Values estimated by a neural network for real and hypothetical materials (not first-principles results)

Calculations on V2Sb2P2O13 [C2/m] with ML-HSE06 yield a predicted E_gap of 3.26 eV. Calculations on the (10-11) face of actinium cobalt oxide AcCo2O6 [No. 162] with ML-r²SCAN+rVV10 yield a work function of 5.88 eV. Calculations on glassy 50GeO2–22Y2O3–28MgO (mol%) with ML-r²SCAN (remark: a learned potential made the glass) yield a zero-frequency dielectric constant of 12.7. Calculations on the (110) surface of TlSbSe2 [I4/mcm] with ML-r²SCAN yield an E_vac − E_VBM of 4.27 eV. Calculations on Ti18Ge4Sb2Pt3 [No. 12] with ML-r²SCAN yield a predicted E_gap of 0.00 eV. Calculations on Ce(001) on ZnTiO3(0001) (ilmenite structure) with ML-r²SCAN+rVV10 with HSE06 band edges yield an n-type barrier height of 0.69 eV. With ML-r²SCAN, we obtain for Mn as a dilute alloying solute in Hf [No. 194] a dissolution energy from the elemental solute of 0.42 eV. Calculations on the (110) surface of InAl7O12 [P-1] with ML-RPBE yield a DFT (RPBE) adsorption energy for Cl* of 0.75 eV.